Surrogate-model predictions

HfZrO4 (Pc), La on Zr's site next to Si on Zr's site, an ordered alloy; ML-estimated DFT-HSE06 (remark: shallow levels aren't counted); transition level below conduction band (0/-1): 4.48 eV